Machine-learning estimates, not calculations

Formula & Theory & Remark & Work of separation [J/m²] \\
\hline
Ni$_{2}$Si(001)/Lu$_{2}$Ti$_{2}$O$_{7}$(110) junction & ML-predicted r2SCAN+rVV10 & this method failed a lab check: work of separation & 1.66 \\
P63/mmc MnAs(10-10) on Fd-3m YNi2(100) & ML-predicted r2SCAN+rVV10 & - & 2.55 \\
P-6m2 NbN(10-10) on I4/mmm RbAgO(110) & ML-predicted r2SCAN+rVV10 & this method failed a lab check: work of separation & 0.54 \\
CaTiO$_{3}$(100)/LaGaO$_{3}$(001) junction & ML-predicted r2SCAN+rVV10 & - & 2.81 \\
Fd-3m Fe3O4(100) on Pmmm KAuO2(010) & ML-predicted r2SCAN+rVV10 & this method failed a lab check: work of separation & 0.55 \\
Pnma ZrPtGe(101) on P63/mmc MoSe2(0001) & ML-predicted r2SCAN+rVV10 & this method failed a lab check: work of separation & 0.67 \\
TbZn(110)/Li(100) junction & ML-predicted r2SCAN+rVV10 & - & 1.46 \\
V(110)–BaF$_{2}$(111) (fluorite structure) interface & ML-predicted r2SCAN+rVV10 & this method failed a lab check: a work of adhesion's change between two substrates & 0.84 \\
PbSe(100)/Ba$_{2}$PdF$_{6}$(100) junction & ML-predicted r2SCAN+rVV10 & - & 0.75 \\
rhombohedral Al$_{2}$O$_{3}$(0001)/AgBr(100) junction & ML-predicted r2SCAN+rVV10 & - & 0.9 \\
Mo$_{3}$Al$_{2}$C(100)/HgI$_{2}$(001) junction & ML-predicted r2SCAN+rVV10 & this method failed a lab check: work of separation & 1.29 \\
Ga(010)–B$_{2}$O$_{3}$(01$\bar{1}$1) (trigonal boria structure) interface & ML-predicted r2SCAN+rVV10 & this method failed a lab check: a work of adhesion's change between two substrates & 0.19 \\
Pm-3m YbIn(100) on Pm-3m TiRu(111) & ML-predicted r2SCAN+rVV10 & - & 3.68 \\
Pd(111)–Si-terminated Mo$_{3}$Si(110) (A15 structure) interface & ML-predicted r2SCAN+rVV10 & this method has passed no lab check, and failed one on pairs that react & 4.47 \\
P6/mmm YSi2(10-10) on Cmc21 SrBi2Ta2O9(100) & ML-predicted r2SCAN+rVV10 & this method failed a lab check: work of separation & 2.1 \\
MgAg(110)/TiNiSn(110) junction & ML-predicted r2SCAN+rVV10 & this method failed a lab check: work of separation & 2.45 \\
Ta$_{5}$N$_{6}$(10$\bar{1}$0)/InPO$_{4}$(011) junction & ML-predicted r2SCAN+rVV10 & this method failed a lab check: work of separation & 2.66 \\
I41/amd WB(001) on Pm-3m TiRe(111) & ML-predicted r2SCAN+rVV10 & - & 5.01 \\
Ta$_{5}$B$_{6}$(010)/Mg(0001) junction & ML-predicted r2SCAN+rVV10 & - & 2.77 \\
Cr(100)/HfB$_{2}$(11$\bar{2}$0) junction & ML-predicted r2SCAN+rVV10 & - & 4.23 \\
WC(10$\bar{1}$0)/MgAl$_{2}$Se$_{4}$(0001) junction & ML-predicted r2SCAN+rVV10 & this method failed a lab check: work of separation & 0.5 \\
P42/nmc ZrO2(100) on Fm-3m SrS(100) & ML-predicted r2SCAN+rVV10 & - & 0.69 \\
NbTe$_{2}$(20$\bar{1}$)/Mg(0001) junction & ML-predicted r2SCAN+rVV10 & - & 0.82 \\
I4/mmm Pt2Si(100) on I4/mmm TiAl3(001) & ML-predicted r2SCAN+rVV10 & - & 3.72 \\